These calculated values have been blurred a little, so none is exact.

Approximate r2SCAN predicts the energy of segregation to the interface from within In0.5Al0.5As for Sc substituting for Al, Ga or In at the In0.5Al0.5As/In0.5Ga0.5As(001) interface (1.44×10¹⁴ atoms/cm²) to be about -0.03 eV.
What does approximate r2SCAN give for the energy of segregation to the interface from within In0.5Ga0.5As of N in place of As at the interface of In0.5Al0.5As on In0.5Ga0.5As(001) (1.44×10¹⁴ per cm²)? about -0.65 eV.
Based on approximate r2SCAN, the segregation energy from bulk Ge for the Si0.5Ge0.5/Ge(001) interface containing Br interstitials (1.55×10¹⁴ atoms/cm²) (remark: the alloy is an ordered stand-in) is estimated at about -0.10 eV.
Turning to Mg incorporated on Al or Ga sites at the AlN/GaN(0001) heterojunction interface (2.85×10¹⁴ atoms/cm²), the approximate r2SCAN energy of segregation to the interface from within GaN amounts to about -0.08 eV.
Checked the approximate r2SCAN segregation energy from bulk Ge for C in place of Ge or Si at the interface of Ge on Si0.25Ge0.75(001) (0.79×10¹⁴ per cm²) (remark: the alloy is an ordered stand-in) and got -0.1 eV.
Based on approximate r2SCAN, the energy of segregation to the interface from within GaAs for Cu_i at the Al0.25Ga0.75As/GaAs(001) heterointerface (0.78×10¹⁴ atoms/cm²) is estimated at -0.1 eV.
For carbon substituted for germanium or silicon at the interface of Si0.75Ge0.25 grown on Si(001) (0.42×10¹⁴ atoms/cm²) (remark: the alloy is an ordered stand-in), we find the approximate r2SCAN energy of segregation to the interface from within Si0.75Ge0.25 to be about -0.07 eV.
For Sn incorporated on Al or In sites at the In0.5Al0.5As/InP(001) heterojunction interface (0.72×10¹⁴ atoms/cm²), the approximate r2SCAN energy of segregation to the interface from within In0.5Al0.5As is about 0.00 eV.
Going by approximate r2SCAN, the segregation energy from bulk Si for Cu as an interstitial at the interface of Si0.5Ge0.5 on Si(110) (1.19×10¹⁴ per cm²) (remark: the alloy is an ordered stand-in) should be about 0.0 eV.
What does approximate HSE06 give for the segregation energy from bulk Si of lead substituted for germanium or silicon at the interface of Si0.5Ge0.5 grown on Si(110) (1.19×10¹⁴ atoms/cm²) (remark: the alloy is an ordered stand-in)? about -0.01 eV.
Going by approximate HSE06, the segregation energy from bulk Ge for the Si0.5Ge0.5/Ge(001) interface containing Br interstitials (1.55×10¹⁴ atoms/cm²) (remark: the alloy is an ordered stand-in) should be -0.1 eV.
With the approximate HSE06 functional, the energy of segregation to the interface from within GaSb for Mn in place of Ga at the interface of InAs on GaSb(001) (1.33×10¹⁴ per cm²) works out to about -0.06 eV.
We consider Li as an interstitial at the interface of Si on Si0.75Ge0.25(001) (1.66×10¹⁴ per cm²) (remark: the alloy is an ordered stand-in), for which the approximate HSE06 energy of segregation to the interface from within Si0.75Ge0.25 is about -0.05 eV.
The segregation energy from bulk Si that approximate r2SCAN assigns to beryllium substituted for germanium or silicon at the interface of Si0.5Ge0.5 grown on Si(110) (0.6×10¹⁴ atoms/cm²) (remark: the alloy is an ordered stand-in) is -0.6 eV.
Going by approximate r2SCAN, the energy of segregation to the interface from within In0.25Ga0.75N for Al incorporated on Ga or In sites at the In0.25Ga0.75N/GaN(0001) heterojunction interface (2.85×10¹⁴ atoms/cm²) should be 0.0 eV.
For the energy of segregation to the interface from within Si0.75Ge0.25 for tellurium substituted for germanium or silicon at the interface of Si0.75Ge0.25 grown on Si(001) (1.69×10¹⁴ atoms/cm²) (remark: the alloy is an ordered stand-in), the approximate HSE06 value is -0.02 eV.
For the GaP/Si(001) interface containing Cu interstitials (0.84×10¹⁴ atoms/cm²), we find the approximate r2SCAN segregation energy from bulk Si to be about -0.04 eV.
With approximate HSE06, the segregation energy from bulk Si for substitutional Pb on Ge or Si sites at the Si/Si0.75Ge0.25(001) heterointerface (1.66×10¹⁴ atoms/cm²) (remark: the alloy is an ordered stand-in) is -0.03 eV.
